ML-r²SCAN+rVV10 and r²SCAN gives BN2F3 in P212121 an IIR of the strongest band of 483 km/mol.
ML-r²SCAN+rVV10 and r²SCAN gives Ga9AtSe9I2 in F23 an IIR of the strongest band of 815 km/mol.
ML-r²SCAN and HSE06 predicts that Y4MnTeS6 in Pm has an IIR of the strongest band of 1219 km/mol.
ML-r²SCAN+rVV10 and r²SCAN predicts that TaOF3 (tantalum oxytrifluoride) in Cmcm has an IIR of the strongest band of 1438 km/mol.
ML-r²SCAN+rVV10 and r²SCAN gives AgGa5Te4Se4 in P-42m an IIR of the strongest band of 843 km/mol.
ML-r2SCAN gives SrGaPO in P63mc an IIR of the strongest band of 947 km/mol.
ML-r2SCAN predicts that Fr2S2O7 in P21 has an IIR of the strongest band of 1080 km/mol.
ML-r2SCAN predicts that Be2PbGeN4 in I-4 has an IIR of the strongest band of 3183 km/mol.